compound  space group  case  theory  remark  result
Si(100) (Fd-3m)/Ba2BiSbO6(01-12) (R-3) stack, fit 3  -  -  ML-r2SCAN+rVV10 with HSE06 band edges  -  valence offset (film less substrate) 0.99 eV
monoclinic SnC3O3P2H3S  #14  -  ML-r2SCAN  -  electronic permittivity by r2SCAN 3.49
tetragonal SrCoAuP  #129  -  ML-r2SCAN  -  predicted band gap 0.00 eV
trigonal NiZn2  #147  (0001) facet  ML-r2SCAN  -  work function 4.47 eV
monoclinic K2Sn2HBrO3  #4  at T = 300 K  ML-r2SCAN+rVV10  -  isotopically pure lattice thermal conductivity 0.92 W/(m K)
Re/Ga2AsP(001)  -  -  ML-r2SCAN  -  interface energy 1.48 J/m²
Ti3Ge(110) (I-4) on Pr2O3(110) (Ia-3)  -  -  ML-r2SCAN+rVV10 with HSE06 band edges  this method failed a lab check; 4f levels left out  electron barrier 0.83 eV
orthorhombic BaV3O7  #62  Ba and V on each other's sites, charge: 0  ML-r2SCAN+U  -  energy to exchange two nearby atoms 3.26 eV
rhombohedral Li2PdO3  #167  -  ML-HSE06  without LO-TO splitting  top optical phonon 624 cm⁻¹
AlIr  R-3m  (0001) surface  ML-r2SCAN  -  surface energy 1.90 J/m²
TiO2  P42/mnm  (110) surface  ML-r2SCAN  -  ionization potential 7.65 eV
orthorhombic MnSeO4  #63  (130) facet, from the bulk band edges  ML-r2SCAN+U  -  ionization potential 7.38 eV
Ge–Sb–Te glass (5 at.% Ge, 12 at.% Sb and 83 at.% Te)  -  -  ML-r2SCAN+rVV10  a learned potential made the glass  Young's modulus 20.2 GPa
monoclinic Hf2Zr2N3  #12  -  ML-r2SCAN  -  energy of formation -1.71 eV per atom
orthorhombic NaFeIn4  #51  sodium diffusion via vacancies, path: the easiest  ML-r2SCAN on a learned potential's paths  -  migration barrier 0.70 eV
Cu3Au(100) (Pm-3m) on Ag3PO4(100) (P-43n)  -  -  ML-r2SCAN+rVV10 with HSE06 band edges  this method failed a lab check  electron barrier 0.35 eV